Learned estimates of DFT results for known or invented materials (not simulated directly):

Calculations on an Au(111)/rock salt-type SrO(110) stack with ML-r2SCAN+rVV10 (remark: this method failed a lab check) yield a work of separation of 1.19 J/m2.